Machine-learning estimates:

When MgZnS₂ (space group I-42d, no. 122) is calculated with ML-r²SCAN + spin-orbit coupling, the r2SCAN band gap with spin-orbit coupling is 3.41 eV.